Machine-learning estimates, not calculations

Compound; Symmetry; Case; Method; Remark; Result
o-HfO2; Pca21; La atom occupying a Hf site next to W in place of one Hf atom; estimated HSE06; shallow levels aren't counted; -4/-5 charge-state transition energy above the VBM 5.52 eV
3C-SiC; -; diffusing Sr interstitials carrying total charge +2; ML-predicted r2SCAN; -; kinetic barrier to long-range diffusion 2.19 eV